Estimates, from a fitted model

# ML-estimated average volume per atom [Å³]; ML-estimated melting temperature [kelvins]; ML-estimated thermal conductivity [W/(m K)]; ML-estimated formation enthalpy [eV/atom]
O12RbV4Y: 15.33 1295 2.4 -2.65
O6SeW: 13.74 858 4.0 -1.40
BH2BrN6Cl2: 15.73 375 1.7 -0.07
B2LaNi2: 13.54 1645 18 -0.48
CeCr6O23Rb4Tm: 17.14 1083 1.7 -2.21
Na4Tl2P12Pt3O24: 15.14 938 2.0 -2.05
triclinic FeO7VW (P-1, triclinic): 14.21 1315 2.5 -2.09
BiEu2N: 26.1 1479 1.8 -1.14